Approximate values from a learned model:

Task: estimate the ML-r2SCAN+rVV10 result for amorphous Al72Hf28 oxynitride with 46% N (remark: a learned potential made the glass).
Answer: energy of formation -2.4 eV/atom